Bi2O3(11-1) (P21/c) contacted by Nb3B4(101) (Immm)
functional: ML-r2SCAN+rVV10 with HSE06 band edges
remark: this method failed a lab check
Schottky barrier to the conduction band: 0.9 eV

CaS(100) (Fm-3m) contacted by NbSb2(001) (C2/m)
functional: ML-r2SCAN+rVV10 with HSE06 band edges
remark: this method failed a lab check
Schottky barrier to the conduction band: 0.7 eV

BaMgF4(010) (Cmc21) contacted by PrCd(100) (Pm-3m)
functional: ML-r2SCAN+rVV10 with HSE06 band edges
remark: this method failed a lab check; 4f levels left out
Schottky barrier to the conduction band: 1.2 eV

Fm-3m Au(111) on F-43m AlAs(110)
functional: ML-r2SCAN+rVV10 with HSE06 band edges
remark: this method failed a lab check
Schottky barrier to the conduction band: 1.0 eV

ZnSiN2(010) (Pna21) contacted by TmIn3(100) (Pm-3m)
functional: ML-r2SCAN+rVV10 with HSE06 band edges
remark: this method failed a lab check; 4f levels left out
Schottky barrier to the conduction band: 2.2 eV

Mg3NF3(100) (Pm-3m) contacted by Pd(100) (Fm-3m)
functional: ML-r2SCAN+rVV10 with HSE06 band edges
remark: this method failed a lab check
Schottky barrier to the conduction band: 3.0 eV

CdSe(110) (F-43m) contacted by ZrSi2(001) (Cmcm)
functional: ML-r2SCAN+rVV10 with HSE06 band edges
remark: this method failed a lab check
Schottky barrier to the conduction band: -0.2 eV

BaMg2Sb2(0001) (P-3m1) contacted by ScPt3(111) (Pm-3m), fit 2
functional: ML-r2SCAN+rVV10 with HSE06 band edges
remark: this method failed a lab check
Schottky barrier to the conduction band: 0.4 eV